Nb2 Pd3 Se8(110) slab (Pbam)
functional: ML-DFT (r2SCAN)
ionization potential: 5.44 eV

Cs3 Dy3 O6 Sb2 Se3(001) slab (P2_1/c)
functional: ML-r2SCAN+rVV10
surface energy: 0.25 J/m²

a-Al2O3 with a Tc3Pt overlayer
functional: ML-DFT (r2SCAN)
remark: a learned potential made the glass; this method failed a lab check
effective work function: 4.53 eV

CaZnIrO5 (I4cm)
functional: ML-r2SCAN and HSE06
static permittivity: 21.7